Machine-learning estimates for possibly hypothetical materials:

Q: What does ML-r2SCAN with HSE06 band edges give for a Ge-site vacancy in Mg2GeSiAs4 [I-4, tetragonal] (remark: further charges may be stable)?
A: The ε(0/+1) − Ev is 0.56 eV.

Task: estimate the ML-r2SCAN with HSE06 band edges result for Cl at the O position in Mo3Ga2O12 [Pbcn, orthorhombic] (remark: further charges may be stable).
Answer: ε(0/+1) − Ev 3.67 eV